Surrogate-model predictions for materials that may not exist (not first-principles results):

With ML-r2SCAN+rVV10, we obtain for La4Ir2S (Cmmm) a K/μ of 2.5.

With ML-r2SCAN, we obtain for ScIrO (Pnma) an absorption cross section per unit volume of a small sphere in water from 700 to 1350 nm of 4.2 μm²/μm³.

With ML-r2SCAN+rVV10, we obtain for Ca3La6Ta8Si2Te17 (P321) a real permittivity ε′ at 633 nm of 11.

Calculations on the TlAl2N3 (101) surface (Cm) (from the bulk band edges) with ML-r2SCAN yield an electron affinity of 3.9 eV.

Calculations on Na3Ca2TaN4 (Pnnm) with ML-r2SCAN yield a single-crystal elastic constant C66 of 36 GPa.

With ML-r2SCAN+SOC, we obtain for NaBiMoWO8 (Pc) a SOC-induced valence-band spin splitting of 5.2 meV.

With ML-r2SCAN, we obtain for Y2AuSn (Amm2) an E-modulus of 107 GPa.

With ML-r2SCAN, we obtain for Rb2BaPa2O7 (C2/m) a Fröhlich electron-phonon coupling parameter for holes of 6.

With ML-r2SCAN, we obtain for Zn4AlN2P (P-6m2) an rms Fermi velocity ⟨v_F²⟩^(1/2) of 8 ×10⁵ m/s.

Calculations on Ga2S3 (R-3m) with ML-r2SCAN+rVV10 yield a highest zone-center longitudinal optical phonon frequency of 368 cm-1.

Calculations on Sr2Mn6Cd2OF18 (C2221) with ML-r2SCAN+U and HSE06 yield a maximum longitudinal piezoelectric strain coefficient of 2 pC/N.

With ML-r2SCAN, we obtain for NiNb3Fe4 (Pmmm) a cell volume per atom of 14 Å^3/atom.

With ML-r2SCAN+U, we obtain for CdNiV4O12 (R3c) a separation between the lowest conduction band and the next one of the same spin of 0.0 eV.

With ML-r2SCAN+SOC, we obtain for Ba2WMoO8 (I-4) a conduction-electron spin splitting of 0 meV.

With ML-r2SCAN+rVV10, we obtain for Ba9LiSi3As45 (I4_1/amd) a predicted direct band gap deformation potential ∂E_g,dir/∂ln V of 1.4 eV.

With ML-r2SCAN, we obtain for Ca2MgAl7 (P-4m2) an interband imaginary permittivity ε″ at 1 eV of 22.